Values estimated by a neural network for materials that may not exist (not first-principles results):

SrGaO [P4/nmm], (113) surface by ML-r²SCAN -> surface energy γ 0.6 J m⁻²
Zr₀.₅₆Hf₀.₂₄Ti₀.₂O₂ glass by ML-r²SCAN+rVV10 (remark: a learned potential made the glass) -> E_form -3.6 eV/atom
Au₂AgGa [Pmmn], (010) surface plane by ML-r²SCAN -> surface energy γ 0.8 J m⁻²
film of cubic NiAl (110) on rhombohedral SrZrN₂ (10-14) by ML-r²SCAN+rVV10 (remark: this method failed a lab check) -> W_sep 1.5 J m⁻²
Ba₅SeTe₄ [C2/m], (001) surface plane, from the bulk band edges by ML-HSE -> ionisation energy 4.4 eV
silicon calcium oxynitride glass (Ca/(Si+Ca) = 0.43, N/(N+O) = 0.36) by ML-r²SCAN+rVV10 (remark: a learned potential made the glass) -> density ρ 2.9 g/cm^3
MgFe3O(PO4)3 [P21/m] by ML-HSE -> high-frequency dielectric constant 3.3
Li₂Ag₄S₃ [C2/m], (110) surface plane by ML-r²SCAN -> surface energy γ 0.4 J m⁻²
a-Zn₀.₉Ta₀.₁O₀.₇N₀.₃/GaN gate stack by ML-r²SCAN with hybrid band edges (remark: a learned potential made the glass; this method failed a lab check) -> conduction-band offset (insulator minus the semiconductor) -0.5 eV
CuAu (101) coating on rutile-type GeO₂ (100) by ML-r²SCAN+rVV10 with HSE06 band edges -> Schottky barrier height for electrons -0.2 eV
Mg(0001) on Sr-ended SrSnO3(010) (orthorhombic perovskite structure) by ML-r²SCAN+rVV10 with HSE06 band edges -> Schottky barrier height for electrons -0.1 eV
monolayer PtS2 on Cu(110) by ML-r²SCAN+rVV10 with HSE06 band edges (remark: this method failed a lab check) -> Schottky barrier height for electrons 1.0 eV
La3Se4 on ZnO(000-1) by ML-r²SCAN with HSE06 band edges (remark: this method failed a lab check) -> Schottky barrier height for electrons 0.1 eV
film of cubic Laves phase PrPt₂ (111) on β′-TaRu (101) by ML-r²SCAN+rVV10 (remark: this method failed a lab check) -> W_sep 3.6 J m⁻²
In₀.₁Ge₀.₇₃S₀.₁₇ glass by ML-r²SCAN+rVV10 (remark: a learned potential made the glass) -> density ρ 5.0 g/cm^3
Sn₃(TaO₄)₂ [C2/c] by ML-r²SCAN (remark: without LO-TO splitting) -> highest-frequency Γ mode without LO–TO splitting 837 1/cm
La₄Fe₂₁Co₃RuO₃₅ [Pc] by ML-r²SCAN+U and HSE06 -> εs 19
Pr₁₂Cu₄Si₄Se₂₁O₇ [C2/m], vacancy on the copper sublattice by ML-DD-RSH-CAM (remark: further charges may be stable; 4f levels left out) -> E(0/1-) - E_VBM 0.2 eV
Mn [Im-3m], dilute P solute by ML-r²SCAN -> solution enthalpy referenced to the pure solute element -0.7 eV
MgHgSe₂ [Pmn2₁], (110) surface plane by ML-r²SCAN+rVV10 -> ionisation energy 6.0 eV
Ge₀.₃₇As₀.₂₇Se₀.₃₆ glass by ML-r²SCAN+rVV10 (remark: a learned potential made the glass) -> density ρ 4.7 g/cm^3
BaAl3Si [I4mm] by ML-r²SCAN -> average linear thermal expansion coefficient at 300 K 15 10⁻⁶/K
Na₂PdF₅ [P2₁/c] by ML-r²SCAN+rVV10 -> mh* 6 m_0
film of cubic AcH₂ (110) on monoclinic MgGeO₃ (110) by ML-r²SCAN+rVV10 (remark: this method failed a lab check) -> W_sep 1.3 J m⁻²
film of monoclinic MgGeO₃ (110) on cubic Sc₂O₃ (100) by ML-r²SCAN+rVV10 (remark: this method failed a lab check) -> W_sep 1.5 J m⁻²
MoSSe monolayer (Se side down)/NiTe₂ by ML-r²SCAN+rVV10 with HSE06 band edges (remark: this method failed a lab check) -> Schottky barrier height for electrons 1.0 eV
SnSe monolayer/Sn (101) by ML-r²SCAN+rVV10 with HSE06 band edges (remark: this method failed a lab check) -> Schottky barrier height for electrons 0.7 eV
Cs₂As₂HfTe₄ [C2/m], (201) surface plane by ML-r²SCAN -> ionisation energy 4.0 eV
As₀.₂₂Sb₀.₁₁Se₀.₂₆S₀.₄₁ glass by ML-r²SCAN with HSE06's shift (remark: a learned potential made the glass; this method failed a lab check) -> estimated Tauc optical gap 1.7 eV
Cu2AgIr12S24 [P-3m1] by ML-r²SCAN -> estimated band gap 0.0 eV
Zn₀.₂₃Te₀.₇₇ glass by ML-r²SCAN with HSE06's shift (remark: a learned potential made the glass; this method failed a lab check) -> estimated Tauc optical gap 0.7 eV
YMnCo₃B [P6/mmm] by ML-r²SCAN -> plasma frequency ωp 2.8 eV